Estimates, from a fitted model

# ML-estimated forbidden gap [eV]
NaYbSe1.92S0.08: 1.89
Ga₄Cl₃BrO₄: 4.60
Li₃Cu₂N₀.₄Sb₀.₆O₆: 2.14
orthorhombic Li₀.₉₉Zn₀.₀₅Ga₀.₀₁Ge₁.₉₅N₃ (Cmc2₁): 3.86
GaBi2S2BrCl4: 2.16
cubic ScPd₀.₃Pt₀.₇Sb (F4̄3m): 0.42
trigonal Ca₀.₀₂Mn₀.₉₈I₂ (P3̄m1): 4.14
MgS₀.₉Se₀.₁: 4.96
Al₂Ce₂Yb₂O₉: 3.56
NaInS₁.₂₁Se₀.₇₉: 2.63
monoclinic Cd₃Li₂Te₄ (C2/c): 1.99
Cr₂BaS₄: 1.46
MnLi₂Se₂: 2.78
LiIn₀.₉₇Sb₀.₀₃Te₂: 1.72
Ta₁.₈₄Mn₄Nb₀.₁₆O₉: 3.31
Tb₀.₈Ga₀.₂Cu₃S₃: 1.68
Gd₂GeO₅: 5.49
MgZn3Se4: 2.97
AuAlNa₂O₄: 2.38
Sn₂Tl₄NdRb₃Br₁₈: 2.90
Sn₃AgY₂I₃O₁₇: 3.54
Ba₁.₃Sr₀.₇ZnIr₄Cl₂O₁₀: 0.59
Ho₀.₉₅Dy₀.₀₅H₃: 2.45
Sc₂HfNa₂Cs₆I₁₈: 2.79